Estimates for ideal, clean interfaces

formula & theory & work of separation W$_{sep}$ [J/m2] \\
\hline
P4/mmm FePt(001) on Pm-3m HfRu(110) & ML-estimated r²SCAN+rVV10 & 4.87 \\